Estimates for ideal, clean interfaces

surrogate r2SCAN+rVV10 predicts that PtCoO2(01-12) [R-3m] with a SrSn(010) [Cmcm] overlayer has a separation work of 1.49 J/m^2. surrogate r2SCAN+rVV10 gives Sc4C3(110) [I-43d] with an InTe(110) [Fm-3m] overlayer (remark: this method failed a lab check: work of separation) a separation work of 2.19 J/m^2.